Machine-learning estimates, not calculations

[ML-estimated HSE06] 4H-SiC (P63mc), N on Si's site next to Ti on Si's site: energy released by the reaction N_Si(0) + Ti_Si(0) → N_Si–Ti_Si(0) = 0.45 eV